Rough figures, taken from calculations and perturbed at random

At the approximate DFT-HSE06 level, the (C_O–V_O) defect complex in monoclinic O2Zr shows a binding energy (positive if they attract) (C_O(-2) + v_O(+2) → C_O–v_O(0)) of 1.33 eV.
At the approximate DFT-HSE06 level, B on Mg's site next to Li on Mg's site in MgO (Fm-3m) shows a binding energy (positive if they attract) (Fermi level at the valence band's top) of 1.15 eV.
According to approximate DFT-HSE06, Al on Si's site in 4H-SiC (P63mc) has a transition level above valence band (0/-1) of -0.1 eV.
According to approximate DFT-HSE06, a vacancy of O next to a vacancy of Si in ZrSiO4 (I41/amd) (remark: v_O–v_Si can rearrange into a lower defect) has a transition level above valence band (-2/-3) of 6.16 eV.
At the approximate DFT-HSE06 level, the (Be_Ga–Si_Ga) defect complex in cubic AsGa shows a binding energy (positive if they attract) (between neutral defects) of 1.84 eV.
According to approximate DFT-HSE06, C on O's site next to La on Zr's site in HfZrO4 (Pc) (an ordered alloy) has a binding energy (positive if they attract) (C_O(+1) + La_Zr(-1) → C_O–La_Zr(0)) of 0.8 eV.
According to approximate DFT-HSE06, Li on Al's site next to O on N's site in wurtzite AlN (P63mc) has a transition level above valence band (+1/0) of 0.29 eV.
According to approximate DFT-HSE06, the (S_O–Cu_i) defect complex in monoclinic HfO2 (P21/c, no. 14) (remark: a level of S_O–Cu_i may be missing) has a transition level below conduction band (+2/+1) of 3.33 eV.
According to approximate DFT-HSE06, Li on Zn's site next to N on O's site in InGaZnO4 (P2/m) (an ordered alloy) has a binding energy (positive if they attract) (Li_Zn(-1) + N_O(0) → Li_Zn–N_O(-1)) of -0.32 eV.
According to approximate DFT-HSE06, the (P_Si–Zn_Si) defect complex in Si-I has a binding energy (positive if they attract) (P_Si(+1) + Zn_Si(-1) → P_Si–Zn_Si(0)) of 1.27 eV.
According to approximate DFT-HSE06, the (S_P–H_i) defect complex in zinc-blende InP (F-43m, no. 216) has a transition level below conduction band (+2/0) of 0.52 eV.
According to approximate DFT-HSE06, the (Ca_Al–La_Al) defect complex in alpha-Al2O3 (remark: the host may rearrange around Ca_Al–La_Al(+1)) has a binding energy (positive if they attract) (Ca_Al(0) + La_Al(+1) → Ca_Al–La_Al(+1)) of 0.26 eV.
According to approximate DFT-HSE06, the (F_O–F_O) defect complex in rutile (O2Ti) (remark: sensitive to the host's soft mode) has a transition level below conduction band (+2/0) of 0.41 eV.
At the approximate DFT-HSE06 level, Mg on In's site next to a vacancy of O in bixbyite In2O3 (Ia-3) shows a binding energy (positive if they attract) (Mg_In(0) + v_O(+2) → Mg_In–v_O(+2)) of 0.79 eV.
According to approximate DFT-HSE06, the (W_Mo–H_i) defect complex in 2H-MoS2 (P63/mmc, no. 194) has a binding energy (positive if they attract) (between neutral defects) of -0.17 eV.
According to approximate DFT-r2SCAN, vacancy-mediated Li diffusion on the Be sublattice in wurtzite BeO (q = -3) (remark: The guest and the vacancy have formal charges of one sign, so they may repel, and be kept together only by the definition) has a migration barrier (within the (0 0 1) plane) of 2.21 eV.